Estimates, from a fitted model

For each compound: ML-estimated a-axis lattice constant [Å]; ML-estimated formation enthalpy [eV atom⁻¹]; ML-estimated modulus of rigidity [GPa]; ML-estimated bulk modulus [GPa]
tetragonal Gd0.39Y0.61AsO4 (I41/amd, no. 141): 7.20 -2.7 54 132
rhombohedral Mo9Cr4Cu6O36 (R3c, no. 161): 6.69 -1.8 33.4 82
rhombohedral Fe2.71Co0.29TeO6 (R-3, no. 148): 8.55 -1.5 45.5 107
Cs4Sn2Pt7 (R-3m): 6.51 -0.36 16.6 45.5
hexagonal Zr2GaS (P63/mmc, no. 194): 3.558 -1.2 64 124
tetragonal LaDyV2O8 (I41/amd, no. 141): 7.34 -3.2 43.3 115
trigonal B9Mo3S22 (P-3, no. 147): 7.87 -0.52 11.1 15.0
rhombohedral Sr3LiReO6 (R-3c, no. 167): 8.87 -2.6 51 102
tetragonal CaCo6SiO12 (I41/acd, no. 142): 9.37 -1.8 82 197
CsMgN (Fm-3m): 4.471 -0.41 19.3 33.4
Ce6Sc23 (Fm-3m): 6.86 -0.10 23.9 46.7
cubic Ca1.76La2.24Bi3 (I-43d, no. 220): 9.21 -1.1 26.4 50
trigonal CsVTe2O8 (P-3m1, no. 164): 7.29 -1.7 30.6 48.9
tetragonal YVGe (P4/nmm, no. 129): 3.963 -0.69 55 96
hexagonal HoCr6Si6 (P6/mmm, no. 191): 5.705 -0.39 119 153
cubic Sm4Ru0.25Pd0.75Mg (F-43m, no. 216): 14.34 -0.34 18.7 48.7
hexagonal TmCuNi4 (P6/mmm, no. 191): 4.987 -0.34 69 154
tetragonal DyPt2Al2 (P4/nmm, no. 129): 4.147 -1.1 35.2 142
hexagonal Mg2SiPd (P63/mmc, no. 194): 4.548 -0.54 53 84
Ni2Pd3C (P4332): 5.911 -0.04 58 198
cubic Cs4GeO4 (P-43n, no. 218): 11.18 -1.9 9.5 30.2
cubic EuNi2 (Fd-3m, no. 227): 7.12 -0.29 38.2 101
hexagonal KBe2CuB2O6F (P63/m, no. 176): 7.74 -2.6 38.2 66